Approximate values from a learned model for materials that may not exist.

Calculations on ThFeCH in Pmmm with ML-r2SCAN yield a bulk modulus of 141 GPa.

With ML-r2SCAN, we obtain for NdO4Y in Cm a bulk modulus of 146 GPa.

With ML-r2SCAN, we obtain for SeSi4Ti3 in I-4m2 a bulk modulus of 128 GPa.

With ML-r2SCAN+rVV10, we obtain for Au2CoMo2Te5 in P2_1/m a bulk modulus of 48 GPa.